# ML estimates for materials that may not exist

compound, symmetry, system, theory, remark, result
BiInS3, Amm2, -, ML-r2SCAN+rVV10 and r2SCAN, -, strongest infrared line 136 cm-1
interface between CuGa2 and H-terminated diamond (111), -, -, ML-r2SCAN with HSE06 band edges, this method failed a lab check, hole barrier 0.45 eV
orthorhombic Ca2LuInO5, No. 36, -, ML-r2SCAN shifted to the HSE06 gap, -, birefringence at 589 nm 0.041
hexagonal Co3InGa2, No. 191, -, ML-r2SCAN, -, width of hyperbolic range 0.000 eV
monoclinic Ti2Ga16CoGe2Pt12, No. 8, -, ML-r2SCAN, -, Young's modulus 122 GPa
RaMo(AsO4)2, C2/m, -, ML-r2SCAN+U, -, electron mass (along c) 16.4 m_e
orthorhombic YCu2Al, No. 59, -, ML-r2SCAN, -, elastic constant (C66) 46.6 GPa
Ba4MnAl8Ir8, C2/m, -, ML-r2SCAN, -, interband ε2 (3 eV) 12.4
orthorhombic BaV2Ag5, No. 71, -, ML-r2SCAN, -, interband ε2 (3 eV) 8.1
Cu3Si2SbAu2, P63/mmc, -, ML-r2SCAN+rVV10, -, universal anisotropy index 2.38
orthorhombic BaFeSn2, No. 63, -, ML-r2SCAN, -, Poisson ratio 0.254
Ge7SiO16, P2, "C on Si's site, in the growth that favours it most", ML-r2SCAN with HSE06 band edges, further charges may be stable, formation energy with Fermi level at valence band top (charge 0) 1.47 eV
monoclinic BaZr3Ta2Ir2Au, No. 12, -, ML-r2SCAN, -, resistivity times mean free path 21.1 ×10⁻¹⁶ Ω m²
V6ZnAsO16, Cc, -, ML-r2SCAN+U, -, predicted gap slope with log volume 0.83 eV
monoclinic Hf18Be3Te6Mo2S4, No. 11, -, ML-r2SCAN, -, spin polarisation of current 4 %
orthorhombic Sc2Au, No. 62, -, ML-r2SCAN, -, interband ε2 (0.5 eV) 36.8